cubic GaAs(110)/cubic Ca2Nb2O7(110) heterojunction, coincidence cell 2; ML-r2SCAN+rVV10 with HSE06 band edges; VBO (GaAs relative to Ca2Nb2O7): 2.1 eV
amorphous GeTe (atomic ratio Ge:Te = 21:79); ML-hybrid DFT (HSE06) (remark: a learned potential made the glass); predicted E_g excluding tail states: 1.2 eV